# ML estimates for real and hypothetical materials

We ran ML-HSE06 hybrid DFT on Cs₂ZnMo₄O₁₄ in P1̄, No. 2 and found that its estimated band gap is 5.16 eV.
We ran ML-HSE06 hybrid DFT on Y₂Sc₇N₉ in R3̄, No. 148 and found that its estimated band gap is 1.03 eV.
We ran ML-HSE06 hybrid DFT on Li₂ScGaO₄ in I4̄2m, No. 121 and found that its estimated band gap is 5.78 eV.
When RbNaTlF₅ in C2/c, No. 15 is calculated with ML-HSE06 hybrid DFT, the estimated band gap is 5.25 eV.
When RbBaAsS₄ in P1, No. 1 is calculated with ML-HSE06 hybrid DFT, the estimated band gap is 2.98 eV.
We ran ML-HSE06 hybrid DFT on Ca₃Ge₃At₄I₈ in C2/m, No. 12 and found that its estimated band gap is 2.38 eV.
When Nb2O5 in C2 is calculated with ML-DD-RSH-CAM with spin-orbit coupling, the estimated band gap is 4.09 eV.
We ran ML-HSE06 hybrid DFT on Sr₂SnGeF₁₂ in P2₁/c, No. 14 and found that its estimated band gap is 7.35 eV.
When Cs₄Ac₃BiS₈ in R3̄m, No. 166 is calculated with ML-HSE06 hybrid DFT, the estimated band gap is 3.33 eV.
When Sr₃Lu₄O₉ in R32, No. 155 is calculated with ML-GW (G₀W₀@r2SCAN), the estimated band gap is 5.26 eV.
When CsBeF₃ in C2/c, No. 15 is calculated with ML-HSE06 hybrid DFT, the estimated band gap is 9.48 eV.
We ran ML-HSE06 hybrid DFT on TiSnO₃ in Pbam, No. 55 and found that its estimated band gap is 2.27 eV.
When Cs₃VZr₂(SO₄)₆ in P3̄, No. 147 is calculated with ML-PBE0, the estimated band gap is 4.03 eV.
We ran ML-HSE06 hybrid DFT on SnGeSmP in P3m1, No. 156 (remark: 4f levels left out) and found that its estimated band gap is 0.00 eV.
We ran ML-HSE06 hybrid DFT on MgIn₂TiO₆ in R3, No. 146 and found that its estimated band gap is 4.46 eV.
We ran ML-HSE06 hybrid DFT on HfTiO₂S₂ in P2₁, No. 4 and found that its estimated band gap is 2.33 eV.
When Mg₂MnSbO₆ in P2₁/m, No. 11 is calculated with ML-HSE06 hybrid DFT, the estimated band gap is 2.64 eV.
We ran ML-HSE06 hybrid DFT on Sr₂AlTaO₆ in Fm3̄m, No. 225 and found that its estimated band gap is 5.26 eV.
When GaPO₄ in P2₁, No. 4 is calculated with ML-DD-RSH-CAM, the estimated band gap is 9.75 eV.
When Tl₃La₂ScSe₆ in C2/m, No. 12 is calculated with ML-HSEsol, the estimated band gap is 1.70 eV.
When PrAg₁₆Ga₈In₇S₃₂ in P4̄, No. 81 is calculated with ML-HSEsol (remark: 4f levels left out), the estimated band gap is 1.91 eV.
When LiPtIO6 in P-31c is calculated with ML-HSE06 hybrid DFT, the estimated band gap is 3.81 eV.
When Cs₄Ag₃TaAs₄ in I4̄2m, No. 121 is calculated with ML-HSE06 hybrid DFT, the estimated band gap is 1.58 eV.
We ran ML-GW (G₀W₀@HSE06) on Sr3BN3 in P4/mmm and found that its estimated band gap is 1.81 eV.